Estimated by a model fitted to DFT

## CaF2 (Fm-3m), Be migration by the interstitial mechanism, fluorite-type, charge +2
surrogate DFT-r2SCAN results
migration barrier: 0.85 eV

## wurtzite beryllium oxide (P6₃mc), (Zr_Be + Fᵢ) complex
ML-predicted DFT-HSE06 results
remark: shallow levels aren't counted
transition level above valence band (+2/+1): 0.53 eV

## monoclinic HfO2 (P21/c), As on O's site next to interstitial Cr
estimated DFT-HSE06 results
binding energy (positive if they attract) (As_O(-1) + Cr_i(-1) → As_O–Cr_i(-2)): 0.4 eV

## zincblende zinc telluride (F4̄3m), Moᵢ migration, q = +1
ML-DFT-HSE06 results
migration barrier: 1.15 eV

## alpha-quartz silica (P3₂21), (Cᵢ + Oᵢ) complex
estimated DFT-HSE06 results
remark: shallow levels aren't counted
transition level above valence band (+2/+1): 0.6 eV

## zincblende gallium arsenide, (Mn_Ga + Si_As) complex
ML-estimated DFT-HSE06 results
remark: shallow levels aren't counted
transition level above valence band (-1/-2): 0.96 eV

## bixbyite yttrium oxide, (F_O + Clᵢ) complex
ML-predicted DFT-HSE06 results
binding energy (positive if they attract) (F_O(+1) + Cl_i(+1) → F_O–Cl_i(+2)): -0.02 eV

## sapphire (alumina), (B_Al + Zr_Al) complex
ML-DFT-HSE06 results
binding energy (positive if they attract) (B_Al(0) + Zr_Al(+1) → B_Al–Zr_Al(+1)): 0.5 eV

## 4H-silicon carbide (P6₃mc), (V_C + Niᵢ) complex
ML-DFT-HSE06 results
binding energy (positive if they attract) (between neutral defects): 2.18 eV

## magnesium oxide (Fm3̄m), (Sc_Mg + Sn_Mg) complex
surrogate DFT-HSE06 results
binding energy (positive if they attract) (Sc_Mg(0) + Sn_Mg(-1) → Sc_Mg–Sn_Mg(-1)): 0.78 eV

## beta-gallium oxide (C2/m), (Al_Ga + Fᵢ) complex
ML-DFT-HSE06 results
remark: shallow levels aren't counted
transition level above valence band (+1/0): 0.58 eV

## zinc-blende SiGe (F-43m), P on Ge's site next to Zn on Si's site, an ordered alloy
ML-predicted DFT-HSE06 results
binding energy (positive if they attract) (between neutral defects): 1.89 eV